Task: estimate the ML-r2SCAN+rVV10 result for amorphous Ge78In11Hf11 oxide (remark: a learned potential made the glass).
Answer: Young's modulus 61 GPa

Q: What does ML-r2SCAN+rVV10 with HSE06 band edges give for cubic Cu3NbSe4(110) with a monoclinic AlGa3N4(010) [wurtzite (11-20)] overlayer, fit 2?
A: The valence offset (film less substrate) is -1.02 eV.

Task: estimate the ML-r²SCAN result for Mn2NiRh9 (P4/mmm).
Answer: bulk modulus 229 GPa

Task: estimate the ML-r2SCAN+U result for rhombohedral CaCr3Ge3O10 (R-3).
Answer: energy of formation -2.19 eV/atom

Task: estimate the ML-r2SCAN+rVV10 with HSE06 band edges result for P41212 TeO2(101) on C2/c Ta2O5(100).
Answer: valence offset (film less substrate) 0.78 eV

Task: estimate the ML-r2SCAN+rVV10 result for non-crystalline Sn0.75Si0.11Al0.09Ga0.05O1.93 (remark: a learned potential made the glass).
Answer: Young's modulus 122 GPa

Task: estimate the ML-HSE result for tetragonal CaLa2SnC (P4/mmm).
Answer: predicted band gap 0.00 eV

Q: What does ML-r²SCAN give for ZrCuSi (Pnma)?
A: The shear modulus is 92 GPa.